Neural-network predictions (not first-principles results).

Q: What does ML-r2SCAN+rVV10 give for amorphous 72HfO2-28CaO (mol%) (remark: a learned potential made the glass)?
A: The average number of nearest neighbors per cation is 6.24.

Q: What does ML-r2SCAN+rVV10 give for amorphous 91ZrO2-9SiO2 (mol%) (remark: a learned potential made the glass)?
A: The average number of nearest neighbors per cation is 6.32.